Predictions of a model fitted to DFT for known or invented materials (not first-principles results):

a-La0.8Y0.2O1.5 on a GaN substrate by ML-r²SCAN with hybrid band edges (remark: a learned potential made the glass; this method failed a lab check) -> conduction band offset (La0.8Y0.2O1.5 minus GaN) 1.65 eV
monoclinic W2SiO6 in Cm, neutral O vacancy, O-rich chemical potentials by ML-DFT (r2SCAN) -> defect formation enthalpy ΔHf 5.28 eV
rhombohedral La2GeS in R-3m, (01-12) facet by ML-DFT (r2SCAN) -> E_surf 0.77 J/m2
MoSi2N4 monolayer/Hf(0001) interface by ML-r²SCAN+rVV10 -> unrelaxed work of separation W_sep 0.38 J/m2
junction between PbSn0.75Hf0.25O3 and CaSnO3, pseudomorphic on PbHf0.25Sn0.75O3(001) by an ML model of a dielectric-dependent hybrid + spin-orbit coupling (remark: this method failed a lab check) -> CBO (CaSnO3 relative to PbHf0.25Sn0.75O3) -0.50 eV
melt-quenched amorphous Sr0.3Al0.27Ge0.26Ti0.17O1.565 by ML-hybrid DFT (HSE06) (remark: a learned potential made the glass) -> predicted gap with tail states 4.87 eV
tetragonal barium nickel tin oxide (BaNi2Sn2O7) in I4/mmm by ML-r²SCAN+U (remark: without LO-TO splitting) -> highest optical phonon frequency at Γ 716 cm-1
junction between PbHfO3 and SrSnO3, pseudomorphic on PbSnO3(001) by an ML model of a dielectric-dependent hybrid + spin-orbit coupling (remark: this method failed a lab check) -> VBO (PbHfO3 relative to SrSnO3) 1.42 eV
monoclinic C2H12GaB2O11P3 in Cc by ML-r²SCAN+rVV10 -> formation enthalpy -1.43 eV per atom
monoclinic Na2Li2Ce2Si3S5 in P21, 300 K by ML-DFT (r2SCAN) -> phonon thermal conductivity of the isotopically pure crystal 1.42 W m-1 K-1
YH2 on AlGaN2(0001) by ML-r²SCAN with HSE06 band edges (remark: this method failed a lab check) -> Schottky barrier height for electrons 0.80 eV
tetragonal iron cobalt nitride (Fe4Co4N) in I4/mmm, (301) facet by ML-DFT (r2SCAN) -> E_surf 2.18 J/m2
melt-quenched amorphous Si0.47Zr0.47B0.06O1.97 by ML-r²SCAN+rVV10 (remark: a learned potential made the glass) -> energy of formation from the elements -3.23 eV per atom
tetragonal cerium hafnium protactinium oxide (CeHfPa4O14) in P4/nmm by ML-DFT (r2SCAN) -> electron band mass 19.9 m_0
Sb3RhPb5SeO16 in P3 by ML-DFT (r2SCAN) (remark: without LO-TO splitting) -> highest optical phonon frequency at Γ 745 cm-1
trigonal rhodium telluride (Rh2Te) in P-3m1, Rh vacancy migration, path: the easiest by ML-r²SCAN+rVV10 on a learned potential's paths -> migration energy ΔEm 1.59 eV
Mo2Cr3C2 in C2/m, (11-1) surface by ML-DFT (r2SCAN) -> work function 4.11 eV
cubic ordered Sn0.875Si0.125Te in Fm-3m by ML-r²SCAN+rVV10 -> incompressibility 47.7 GPa
junction between In0.25Ga0.75As0.75Sb0.25 and In0.9375Ga0.0625As0.1875P0.8125, pseudomorphic on In0.25Ga0.75As(001) by ML-HSE06 + spin-orbit coupling (remark: this method failed a lab check) -> VBO (In0.25Ga0.75As0.75Sb0.25 relative to In0.9375Ga0.0625As0.1875P0.8125) 0.62 eV
tetragonal intermetallic Ti2Au3 in P4/nmm by ML-DFT (r2SCAN) -> plasma frequency ωp 2.73 eV
La9Al2SnPd4Au in P-4m2, (100) surface by ML-DFT (r2SCAN) -> work function 3.06 eV
monoclinic Cu2SiTe3 in Cc, H interstitial by ML-DD-RSH-CAM (remark: further charges may be stable) -> transition level ε(0/-) measured from the VBM 0.13 eV
monoclinic rhodium vanadium sulfide (RhV2S6) in C2/m by ML-r²SCAN+rVV10 -> plasma frequency ωp 1.77 eV
Y3Sc3ZnTe2 in P-1 by ML-r²SCAN+rVV10 -> formation enthalpy -0.78 eV per atom